Estimates for ideal, clean interfaces

P6_3/mmc Nb2GaC (10-10) grown on Pnnm PtGe2 (010) by estimated r2SCAN+rVV10 => work of separation 1.9 J/m²
Pnma Cr3C2 (100) grown on Cmcm VB (001) by estimated r2SCAN+rVV10 => work of separation 5.5 J/m²
Pm-3m SrHg(100) on I-42d CuGaSe2(110) by estimated r2SCAN+rVV10 (remark: this method failed a lab check: work of separation) => work of separation 1.7 J/m²
Pm-3m NbIr3 (111) grown on C2/c Ta2O5 (100) by estimated r2SCAN+rVV10 (remark: this method failed a lab check: work of separation) => work of separation 2.1 J/m²
Fe(110) on Ti-ended Ti2SnC(0001) (211 MAX structure) by estimated r2SCAN+rVV10 (remark: this method has passed no lab check, and failed one on pairs that react) => work of separation 4.6 J/m²
Tl (0001)–C (111) (diamond structure) interface by estimated r2SCAN+rVV10 (remark: this method failed its lab check) => work of separation 0.7 J/m²
CuAu(101) on ZnWO4(010) (wolframite structure) by estimated r2SCAN+rVV10 (remark: this method failed a lab check: a work of adhesion's change between two substrates) => work of separation 0.8 J/m²
Pm-3m ScPt3(110) on I4/m Zr5Te4(100) by estimated r2SCAN+rVV10 => work of separation 3 J/m²
P42/mnm MgF2(101) on Pnma BaI2(001) by estimated r2SCAN+rVV10 => work of separation 0.4 J/m²
I4/mmm WSi2 (001) grown on P2_1/m HfTe3 (001) by estimated r2SCAN+rVV10 => work of separation 0.9 J/m²
Fm-3m LaTe(100) on P-1 Fe3Al2Si3(001) by estimated r2SCAN+rVV10 (remark: this method failed a lab check: work of separation) => work of separation 1.9 J/m²
Fm-3m LaMg3(110) on P-3m1 CaCd2P2(0001) by estimated r2SCAN+rVV10 (remark: this method failed a lab check: work of separation) => work of separation 1.3 J/m²
I4/mcm Ta2B (211) grown on P2_12_12 As2SO6 (001) by estimated r2SCAN+rVV10 (remark: this method failed a lab check: work of separation) => work of separation 1.8 J/m²
I4_1md NbAs (001) grown on Pnnm FeP2 (010) by estimated r2SCAN+rVV10 (remark: this method failed a lab check: work of separation) => work of separation 4.1 J/m²
Pnma GdScO3 (110) grown on R-3 ZnSnF6 (01-12) by estimated r2SCAN+rVV10 => work of separation 1.5 J/m²
Pm-3n Nb3Sn (100) grown on Pnma TlAgTe (100) by estimated r2SCAN+rVV10 (remark: this method failed a lab check: work of separation) => work of separation 1.9 J/m²